ML estimates for materials that may not exist:

Co(0001)/AlN(11−20) (wurtzite type) | ML-r2SCAN+rVV10 (remark: this method failed a lab check) | interface separation energy 2.15 J/m^2
Cr(110)/YTaO4(010) (M′-fergusonite type) | ML-r2SCAN+rVV10 (remark: this method failed a lab check) | interface separation energy 1.49 J/m^2
Au(001)/Ca-ended CaSnO3(010) (orthorhombic perovskite type) | ML-r2SCAN+rVV10 (remark: this method failed a lab check) | interface separation energy 0.85 J/m^2
CuZn(110)/SrHfO3(001) (orthorhombic perovskite type) | ML-r2SCAN+rVV10 (remark: this method failed a lab check) | interface separation energy 1.12 J/m^2
AgMg(110)/O-ended PdCoO2(0001) (delafossite type) | ML-r2SCAN+rVV10 (remark: this method failed a lab check) | interface separation energy 3.22 J/m^2
Pd(111)/Nb2C(01−11) (anti-CdI2 type) | ML-r2SCAN+rVV10 (remark: this method failed a lab check) | interface separation energy 4.27 J/m^2
Pb(001)/CeO2(111) (fluorite type) | ML-r2SCAN+rVV10 (remark: this method failed a lab check) | interface separation energy 0.60 J/m^2
RuAl(110)/Na2O(110) (antifluorite type) | ML-r2SCAN+rVV10 (remark: this method failed a lab check) | interface separation energy 1.30 J/m^2
Cu3Au(111)/NiGe(111) (MnP type) | ML-r2SCAN+rVV10 (remark: this method failed a lab check) | interface separation energy 2.51 J/m^2
Fe(110)/Al-ended V2AlC(0001) (211 MAX type) | ML-r2SCAN+rVV10 (remark: this method failed a lab check) | interface separation energy 4.13 J/m^2
Cu(111)/NbC(001) (rock salt type) | ML-r2SCAN+rVV10 (remark: this method failed a lab check) | interface separation energy 2.38 J/m^2
Pd(001)/BP(110) (zinc blende type) | ML-r2SCAN+rVV10 (remark: this method failed a lab check) | interface separation energy 3.22 J/m^2
Re(0001)/MoB(112) (α-MoB type) | ML-r2SCAN+rVV10 (remark: this method failed a lab check) | interface separation energy 5.05 J/m^2
Cr(110) on LiNbO3(11−20) (lithium niobate structure) | ML-r2SCAN+rVV10 (remark: this method failed a lab check) | interface separation energy 2.13 J/m^2
Bi(0001)/SrO(110) (rock salt type) | ML-r2SCAN+rVV10 (remark: this method failed a lab check) | interface separation energy 0.73 J/m^2
Zr(0001)/MoSi-ended Mo3Si(001) (A15 type) | ML-r2SCAN+rVV10 (remark: this method failed a lab check) | interface separation energy 4.24 J/m^2
Ni(111)/LiYF4(101) (scheelite type) | ML-r2SCAN+rVV10 (remark: this method failed a lab check) | interface separation energy 0.52 J/m^2
Mo(110)/ZrSi(210) (FeB type) | ML-r2SCAN+rVV10 (remark: this method failed a lab check) | interface separation energy 3.95 J/m^2
Ta(110)/W2C(101) (ζ-Fe2N type) | ML-r2SCAN+rVV10 (remark: this method failed a lab check) | interface separation energy 5.05 J/m^2
Rh(111) on Hf-ended HfB2(0001) (aluminium diboride structure) | ML-r2SCAN+rVV10 (remark: this method failed a lab check) | interface separation energy 6.14 J/m^2
Sb(0001)/VC(001) (rock salt type) | ML-r2SCAN+rVV10 (remark: this method failed a lab check) | interface separation energy 0.61 J/m^2
CuPd(110)/GeO2(0001) (quartz structure) | ML-r2SCAN+rVV10 (remark: this method failed a lab check) | interface separation energy 0.47 J/m^2
Pt(001)/LiNbO3(11−20) (lithium niobate type) | ML-r2SCAN+rVV10 (remark: this method failed a lab check) | interface separation energy 1.17 J/m^2
Pd(111)/Ta-ended TaN(10−11) (tungsten carbide structure) | ML-r2SCAN+rVV10 (remark: this method failed a lab check) | interface separation energy 4.99 J/m^2
Cu(001)/Ti-ended Ti2AlC(0001) (211 MAX type) | ML-r2SCAN+rVV10 (remark: this method failed a lab check) | interface separation energy 4.32 J/m^2
Ir(111) on MoSi2(101) (molybdenum disilicide structure) | ML-r2SCAN+rVV10 (remark: this method failed a lab check) | interface separation energy 4.66 J/m^2
Re(0001)/TiN(001) (rock salt type) | ML-r2SCAN+rVV10 (remark: this method failed a lab check) | interface separation energy 2.77 J/m^2
Na(110)/NbN(001) (rock salt type) | ML-r2SCAN+rVV10 (remark: this method failed a lab check) | interface separation energy 0.81 J/m^2
Ir(001) on MoN(10−10) (δ-MoN structure) | ML-r2SCAN+rVV10 (remark: this method failed a lab check) | interface separation energy 3.96 J/m^2
Pt(111)/LiGaO2(100) (β-NaFeO2 type) | ML-r2SCAN+rVV10 (remark: this method failed a lab check) | interface separation energy 1.90 J/m^2
Cu(111) on TiSi(210) (FeB structure) | ML-r2SCAN+rVV10 (remark: this method failed a lab check) | interface separation energy 3.00 J/m^2
Cu3Au(111)/Mo-ended MoC(0001) (tungsten carbide type) | ML-r2SCAN+rVV10 (remark: this method failed a lab check) | interface separation energy 3.79 J/m^2